Estimates for ideal, clean interfaces

Ba2OTe(001) grown on hexagonal BN(0001)
functional: ML-r2SCAN+rVV10
interfacial work of separation: 0.28 J m-2